Machine-learning estimates, not calculations

Niᵢ–Oᵢ in monoclinic zirconium oxide [P2₁/c, no. 14] was studied in estimated HSE06 hybrid DFT, where its binding energy (isolated defects minus complex) for (Niᵢ-Oᵢ) (q = +3) formed from Niᵢ (q = +2) + Oᵢ (q = +1) equals 0.14 eV.

Mg_Si–Zn_Si in Si (elemental silicon) was studied in estimated HSE06 hybrid DFT, where its binding energy (isolated defects minus complex) for n-type limit, EF = Ec equals 0.27 eV.

In on Zn's site next to a vacancy of Se in zinc-blende ZnSe [F-43m] was studied in surrogate HSE06 hybrid DFT (remark: shallow levels aren't counted), where its E(+1/-1) - E_VBM equals 2 eV.

Within ML-predicted HSE06 hybrid DFT, Ge_In–Na_Zn in InGaZnO₄ (indium gallium zinc oxide) [P2/m, no. 10] (an ordered alloy) (remark: shallow levels aren't counted) is found to have an E(+1/0) - E_VBM of 0.21 eV.

Sn on Hf's site next to interstitial N in monoclinic HfO2 [P21/c] was studied in ML-HSE06 hybrid DFT (remark: shallow levels aren't counted), where its E(-3/-5) - E_VBM equals 5.12 eV.

Within ML-predicted HSE06 hybrid DFT, a pair made of the copper interstitial and the vanadium interstitial in alpha-aluminium oxide [R-3c, no. 167] is found to have a binding energy (isolated defects minus complex) for (Cuᵢ-vanadiumᵢ) (q = +3) formed from Cuᵢ (q = +1) + vanadiumᵢ (q = +2) of -0.3 eV.

Within ML-HSE06 hybrid DFT, Pt_C–Nᵢ in 4H-carborundum is found to have a binding energy (isolated defects minus complex) for p-type limit, EF = Ev of 0.74 eV.

Li_Ga–Vac_Ga in GaN (gallium(III) nitride) was studied in ML-HSE06 hybrid DFT, where its binding energy (isolated defects minus complex) for EF = Ev + Eg/2 equals 0.56 eV.

Mo migration by the interstitial mechanism in GeO2 [P3121] (α-quartz, charge +2) was studied in ML-estimated HSE06 hybrid DFT, where its migration barrier equals 1.26 eV.

Within surrogate HSE06 hybrid DFT, Vac_O–Kᵢ in β-gallia (remark: shallow levels aren't counted) is found to have an E(+3/+1) - E_VBM of 2.4 eV.

Within estimated HSE06 hybrid DFT, Na_Ge–Hᵢ in Ge (germanium) is found to have a binding energy (isolated defects minus complex) for (Na_Ge-Hᵢ) (q = -2) formed from Na_Ge (q = -1) + Hᵢ (q = -1) of 1.42 eV.

H migration by the interstitial mechanism in ZnTe [F-43m] (zinc-blende, charge -1) was studied in surrogate HSE06 hybrid DFT, where its migration barrier equals 0.81 eV.

Hf_La–Mo_La in hexagonal lanthanum(III) oxide [P-3m1, no. 164] was studied in estimated HSE06 hybrid DFT, where its binding energy (isolated defects minus complex) for (Hf_La-Mo_La) (q = +4) formed from Hf_La (q = +1) + Mo_La (q = +3) equals 0.19 eV.

Within ML-estimated HSE06 hybrid DFT, interstitial Ga next to interstitial Ni in zinc-blende GaAs [F-43m] is found to have a binding energy (isolated defects minus complex) for neutral defects of 0.37 eV.

C_N–W_B in BN (boron nitride) [F-43m, no. 216] was studied in ML-predicted HSE06 hybrid DFT, where its binding energy (isolated defects minus complex) for neutral defects equals 4.87 eV.

Within ML-estimated HSE06 hybrid DFT, Al_W–C_Se in 2H-tungsten(IV) selenide [P6₃/mmc, no. 194] is found to have a binding energy (isolated defects minus complex) for (Al_W-C_Se) (q = 0) formed from Al_W (q = 0) + C_Se (q = 0) of 0.5 eV.